Estimates, from a fitted model

# ML-estimated atomic volume [Å³]; ML-estimated point of fusion [K]
Ba₂Yb₄PbO₁₀ | 14.64 2198
Sc₀.₁₈Ga₀.₈₂N | 11.86 2151
SrHo₂Te₄ | 33.7 1712
ZrNaF₅ | 14.25 914
Mg₀.₈₃Ca₀.₁₇S | 18.79 1893
PrMnNi | 19.26 1116
Ta4Te12O | 27.5 1277
CaAg₂GeSe₄ | 24.6 1084
BaNdAgTe₃ | 32.7 1429
LaCe5Ga3Hg | 28.1 1214
LaBaCuS3 | 24.5 1554
B₅Nd₂ | 13.17 2490
CsCa₂As₃O₁₀ | 15.61 1336
SrC₆O₆N₂H₂ | 11.64 688
Sr₅Tb₆Zn₃RuO₁₉ | 13.52 1870
Nb₃Sb₀.₇₅Gd₀.₂₅ | 19.09 2043
K2Sm0.1C1.9O4 | 15.13 895
ErTa₂Si₂ | 17.61 2520
CsMoISe₃ | 34.6 873
H3KO6S2 | 12.73 469
C₅H₉NSe₂ | 11.19 395
Na3VP3BO9 | 12.53 1096
VMoH₄Ru₆O₅ [No. 2] | 9.70 1386
SrLiLa₅Pb₄O₁₇ | 14.52 1712